At the ML-HSE06 level, CsCa4Sb2P (P4/mmm) shows a predicted bandgap of 1.73 eV.

At the ML-HSE06 level, Cd₄CsGe₆O₁₈ (Cc) shows a predicted bandgap of 1.69 eV.

According to ML-HSE06 with spin-orbit coupling, Ta₂RaO₄ (Pba2) has a predicted bandgap of 1.26 eV.

According to ML-HSE06, Ti₄ZrLa₄N₁₀ (I4/mmm) has a predicted bandgap of 0.00 eV.